These calculated values have been blurred a little, so none is exact.

For a system consisting of a nearest-neighbor Crᵢ–Au_Si pair in diamond cubic Si (Fd-3m, #227), the approximate HSE06 binding energy of the complex for neutral pair from neutral constituents (energy cost of separating the pair) is about 1.94 eV.
For the energy barrier for three-dimensional migration for interstitial gold diffusion in zinc-blende ZnSe (F-43m, #216, charge state +1), the approximate HSE06 value is 0.5 eV.
With approximate HSE06, the ΔE for impurity transfer (bulk Si → bulk Si₀.₅Ge₀.₅) for aluminum occupying Ge or Si lattice sites at the interface of Si₀.₅Ge₀.₅ on (110)-oriented silicon (areal density 1.19 × 10¹⁴ cm⁻²) (remark: the alloy is an ordered stand-in) is about -0.5 eV.
Result for a rhombohedral LiTaO₃(11-20)/cubic La₂Hf₂O₇(110) junction, approximate r2SCAN+rVV10 with HSE06 band edges level, CBM of LiTaO₃ relative to La₂Hf₂O₇: -1.49 eV.
Estimated (+/0) defect level above the top of the valence band for a nearest-neighbor Zr_Al–O_N pair in w-AlN (approximate HSE06): 4.17 eV.
The approximate r2SCAN energy difference ΔE for As-site substitution in the first In₀.₂₅Ga₀.₇₅As atomic layer, measured from the main interface site for In₀.₂₅Ga₀.₇₅As on (001) GaAs with Bi substitution for As at the interface (areal density 1.56 × 10¹⁴ cm⁻²) is 0.11 eV.
Estimated migration barrier along [0 0 1] for interstitial gallium diffusion in α-quartz GeO₂ (P3₁21, #152, charge state +1) (remark: The lowest form's or the saddle's largest moves, in the smaller cell and then in HSE06, add up to over 0.8 Å, so HSE06's value is less sure) (approximate HSE06): about 1.1 eV.
Entry for a nearest-neighbor Ti_Hf–F_O pair in baddeleyite-type HfO₂: approximate r2SCAN minimum computed energy of the pair at 4.98 Å relative to the pair at its shortest separation (total charge +1) = 0.04 eV.
